Estimates, from a fitted model

Columns: ML-estimated bandgap [electronvolts]; ML-estimated melting point [K]; ML-estimated heat conductivity [W/(m K)]; ML-estimated static dielectric constant
SnSr2P2: 0.9, 1438, 1.4, 15.9
SnSe0.87S0.1Br0.015I0.015: 0.9, 962, 0.8, 42.3
Ni3BSbO7: 3.1, 1785, 4.2, 9.5
MoTi2H6SeCl3O: 1.7, 671, 1.9, 6.7
C0.98N0.02: 3.5, 2139, 460, 5.8
B0.03Al0.97As: 2.1, 1820, 34, 10.5
Y3La4Cs3Te9S30: 1.9, 1068, 0.8, 13.4
WGeSe4: 1.0, 1168, 3.3, 13.8